Surrogate-model predictions for known or invented materials (not simulated directly)

Calculations on LuY₃N₄ (Cmmm, orthorhombic) (calculated at 300 K) with ML-r²SCAN yield an isotopically pure lattice thermal conductivity of 11.6 W/(m K).
With ML-r²SCAN, we obtain for Au2Si2O7 (P21/c) (temperature: 300) a mean lattice thermal conductivity with one isotope of each element at 300 K by the Boltzmann equation in r2SCAN of 7.2 W/(m K).
With ML-r²SCAN, we obtain for Bi25BO40 (P23) (at 300 K) an isotopically pure lattice thermal conductivity of 0.75 W/(m K).
With ML-r2SCAN+rVV10, we obtain for Li₂TlBi₃Se₆ (Cm, monoclinic) (calculated at 300 K) an isotopically pure lattice thermal conductivity of 0.71 W/(m K).
Calculations on CsZn₂InS₄ (I4̄2m, tetragonal) with ML-r2SCAN+rVV10 yield a mean lattice thermal conductivity with one isotope of each element at 300 K by the Boltzmann equation in r2SCAN of 3.3 W/(m K).
Calculations on CsK₂RbCd₂H₈ (Cmcm, orthorhombic) (calculated at 300 K) with ML-r²SCAN yield an isotopically pure lattice thermal conductivity of 0.99 W/(m K).
Calculations on Sr₂GdOsO₆ (Cmc2₁, orthorhombic) (calculated at 300 K) with ML-r²SCAN yield an isotopically pure lattice thermal conductivity of 2.60 W/(m K).
With ML-r²SCAN, we obtain for CoAuS₂ (P2/c, monoclinic) a mean lattice thermal conductivity with one isotope of each element at 300 K by the Boltzmann equation in r2SCAN of 19.7 W/(m K).
With ML-r²SCAN, we obtain for AgZn₂AlO₄ (I4̄2m, tetragonal) a mean lattice thermal conductivity with one isotope of each element at 300 K by the Boltzmann equation in r2SCAN of 4.4 W/(m K).
With ML-r²SCAN, we obtain for Mg4GeN4 (P-1) (temperature: 300) a mean lattice thermal conductivity with one isotope of each element at 300 K by the Boltzmann equation in r2SCAN of 12.1 W/(m K).
With ML-r2SCAN+rVV10, we obtain for PtP2 (I4122) (temperature: 300) a mean lattice thermal conductivity with one isotope of each element at 300 K by the Boltzmann equation in r2SCAN of 67 W/(m K).
With ML-r²SCAN, we obtain for Na₂GaAlSn₄ (P2₁, monoclinic) a mean lattice thermal conductivity with one isotope of each element at 300 K by the Boltzmann equation in r2SCAN of 1.20 W/(m K).